Machine-learning estimates, not calculations

estimated r²SCAN+rVV10 predicts that Cmcm InI(010) on P42/mnm Bi2MgO6(110) has a work of interfacial separation of 1.77 J m-2.
estimated r²SCAN+rVV10 gives the Y<sub>3</sub>Ge<sub>5</sub>(011) (Fdd2)/Nb<sub>2</sub>C(011) (Pnma) interface a work of interfacial separation of 2.9 J m-2.
estimated r²SCAN+rVV10 gives I4/m Hf5Te4(110) on P63/mmc TiSe(10-10) a work of interfacial separation of 0.62 J m-2.
estimated r²SCAN+rVV10 gives Fm-3m Yb(111) on C2/m Ni3Sn4(001) a work of interfacial separation of 2.18 J m-2.
estimated r²SCAN+rVV10 gives Co(0001) deposited on MoO<sub>3</sub>(100) (remark: this method failed a lab check: a work of adhesion's change between two substrates) a work of separation (WoS) of 1.35 J m-2.
estimated r²SCAN+rVV10 predicts that the CaZn<sub>2</sub>P<sub>2</sub>(0001) (P-3m1)/Y<sub>2</sub>Si<sub>2</sub>O<sub>7</sub>(110) (C2/m) interface has a work of interfacial separation of 0.98 J m-2.
estimated r²SCAN+rVV10 gives the Ba<sub>2</sub>TiSi<sub>2</sub>O<sub>8</sub>(100) (P4bm)/B(10-11) (R-3m) interface a work of interfacial separation of 1.64 J m-2.
estimated r²SCAN+rVV10 predicts that the KCl(100) (Fm-3m)/InAs(110) (F-43m) interface has a work of interfacial separation of 0.21 J m-2.